Values estimated by a neural network for real and hypothetical materials (not first-principles results)

ML-r²SCAN run on Ba3Y13Be26 (space group #59) finished: ρ(300 K) = 98 μΩ·cm
ML-HSE06 on a learned potential's paths run on Li8Al2S7 (space group #2), Al vacancy diffusion, ion charge: 1, path: the easiest finished: migration barrier = 1.06 eV
ML-HSE06 run on HoRuO4 (space group #14) (remark: 4f levels left out) finished: estimated VBM–CBM gap = 2.02 eV
ML-r2SCAN+rVV10 with HSE06 band edges run on InAlSb2 (space group #160), Mg-for-In substitution (remark: further charges may be stable) finished: (0/-) thermodynamic transition level above the valence band edge = 0.03 eV
ML-r²SCAN run on V3S (20-1) (space group #12) finished: workfunction = 3.86 eV
ML-HSE06 + spin-orbit coupling run on Ge0.9375Sn0.0625/Si0.875Sn0.125 on Si0.875Ge0.125(110) (remark: this method failed a lab check) finished: valence band step from Si0.875Sn0.125 to Ge0.9375Sn0.0625 = 0.70 eV
ML-r²SCAN run on In2Bi (space group #140) finished: estimated VBM–CBM gap = 0.00 eV
ML-r2SCAN+rVV10 run on Cs5La2Y3Tl4Ag3Br27 (space group P21) finished: hole eff. mass = 3.4 m_0
ML-r²SCAN run on GaSb (100)–Dy interface finished: specific interfacial energy = -2.71 J/m2
ML-r²SCAN run on Ra3UIn3BiO12 (space group #164), temperature: 300 K finished: monoisotopic lattice thermal conductivity = 2.48 W/mK
ML-GGA-PBEsol run on Ta3C2 (space group #221) finished: shear modulus G = 165 GPa
ML-r2SCAN+rVV10 with HSE06 band edges run on Au2O(SO3)2 (space group #115), I-for-O substitution (remark: further charges may be stable) finished: (+/0) thermodynamic transition level above the valence band edge = 1.15 eV